Values estimated by a neural network for materials that may not exist (not simulated directly):

non-crystalline AlLuSiON (35.8 at.% Al, 4.9 at.% Lu, 4 at.% Si, 27.6 at.% O and 27.6 at.% N) was studied in ML-r²SCAN with HSE06's shift (remark: a learned potential made the glass; this method failed a lab check), where its estimated Tauc gap equals 4.3 eV.
Within ML-PBEsol, Al2Ga5Zn in I4/mcm, #140 is found to have a resistivity at 300 K of 12 μΩ cm.
a film of SrHg(100) on LaGa2(0001) was studied in ML-r²SCAN+rVV10 (remark: this method failed a lab check), where its work of separation equals 2.2 J/m².
ordered Sr0.5Ca0.5SbS2F in P1, #1 was studied in ML-r²SCAN+rVV10, where its formation energy equals -1.9 eV/atom.
The (010) facet of HMo3O8Rh in Pmc2_1, #26 was studied in ML-r²SCAN+U, where its ionization potential equals 5.0 eV.
The (31-1) facet of CCa2HfN4 in P2/m, #10 (from the bulk band edges) was studied in ML-r²SCAN, where its ionization potential equals 3.6 eV.
Within ML-r²SCAN+rVV10, Cmcm YGe3(001) on P42/mnm SnO2(100) (remark: this method failed a lab check) is found to have a work of separation of 1.8 J/m².
Within ML-RPBE, the (10-11) facet of AlCW3 in R-3m, #166 is found to have an adsorption energy of C by RPBE of 1.4 eV.
AsBrSr2 in R-3m, #166 was studied in ML-HSE06, where its estimated band gap equals 2.0 eV.
Within ML-r²SCAN, Li3Mg3Au3Si2P in Imm2 is found to have a shear modulus of 41 GPa.
Co3Pd on amorphous ZrO2 was studied in ML-r²SCAN (remark: a learned potential made the glass), where its unrelaxed work of separation equals 1.5 J/m².
A single Zn ↔ N site swap in CrN4Zn3 in Pmn2_1, #31 (charge: 0) was studied in ML-r²SCAN, where its energy to exchange two nearby atoms equals 6.3 eV.
Within ML-r²SCAN+rVV10, ordered AgIn0.5Ga0.5Se2 in I-4, #82 (remark: without LO-TO splitting) is found to have a highest zone-center phonon of 247 cm-1.
Within ML-r²SCAN+rVV10, 2L-NbTe2I2 (remark: this method failed a lab check) is found to have a work of separation of 0.24 J/m².
Within ML-r²SCAN, a ZrIr2/H-terminated diamond(110) stack is found to have an interface energy of 1.3 J/m².
Within ML-r²SCAN+rVV10, As4CaSr3Ti in P-43n, #218 (at 300 K) is found to have an isotopically pure lattice thermal conductivity of 2.1 W/(m K).
Within ML-r²SCAN+rVV10, a film of Pd3B(001) on CaB2O4(001) (remark: this method failed a lab check) is found to have a work of separation of 0.7 J/m².
LaNi6S8 in R-3, #148 was studied in ML-HSE06, where its estimated band gap equals 0.0 eV.
The (0001) facet of Ac2H2STe in P-3m1, #164 was studied in ML-r²SCAN+rVV10, where its ionization potential equals 5.7 eV.
a-SiO2/(C,Ta)O_x/a-HfO2 (C:Ta = 50:50 in the interlayer) was studied in ML-r²SCAN (remark: a learned potential made the glass; this method failed a lab check; the HfO2 is largely crystalline), where its threshold shift equals -0.41 V.
Within ML-HSE06 + spin-orbit coupling, Cd0.6875Zn0.3125Se/In0.5625Al0.125Ga0.3125As0.875Sb0.125 grown on In0.375Al0.625As(110) (remark: this method failed a lab check) is found to have a hole barrier from the first layer into the second of -1.0 eV.
Within ML-r²SCAN+rVV10 with HSE06 band edges, AlN(10-10) on top of GdTaO4(001) (remark: 4f levels left out) is found to have a valence offset (film less substrate) of 1.5 eV.
Ga2MgO6Te in C2/c, #15 was studied in ML-r²SCAN, where its electronic permittivity by r2SCAN equals 4.0.
Within ML-r²SCAN, the (201) surface of LaIr2SiSn in P4/nmm is found to have a work function of 3.8 eV.
Within ML-r²SCAN, CsK3Cd2Ge2 in Pm is found to have an electron effective mass of 0.6 m_e.
Within ML-HSE06, H11C10N6O2 in C2/c, #15 is found to have an estimated band gap of 3.4 eV.
Within ML-HSE06, protactinium(V) fluoride in I4/m, #87 is found to have an electronic permittivity of 2.3.
Within ML-r²SCAN, CaZn2BeO4 in Pm is found to have a bulk modulus of 134 GPa.
Within ML-r²SCAN, a neutral vacancy on the C sublattice in CRhSc2 in P6_3/mmc, #194 (C-rich) is found to have a formation energy of 0.9 eV.
Within ML-HSE06, on the structure from r²SCAN+U, O7W2Zn in P2/c, #13 is found to have an electronic permittivity of 4.5.
Pb0.5Ca0.5ZrO3/LaY0.25Al0.75O3 grown on KTa0.5Nb0.5O3(001) was studied in an ML model of a dielectric-dependent hybrid + spin-orbit coupling (remark: this method failed a lab check), where its electron barrier from the first layer into the second equals 0.8 eV.
Within ML-r²SCAN+U, with HSE06's ε∞, O4V2Zn in Fd-3m, #227 is found to have a static dielectric constant of 12.